ML estimates for real and hypothetical materials (not first-principles results).

Q: What does ML-DFT (r2SCAN) give for Al1 Ba4 Cu1 Ni3 Pt14 in Cm?
A: The ΔHf is -0.6 eV/atom.

Task: estimate the ML-DFT (r2SCAN) result for Ca1 N4 Zr3 in I4/mmm.
Answer: ΔHf -1.8 eV/atom